Estimated by a model fitted to DFT

Task: estimate the ML-predicted r2SCAN+rVV10 result for the cubic La(100)/BaAg5(11-21) interface.
Answer: work of separation 1.8 J/m²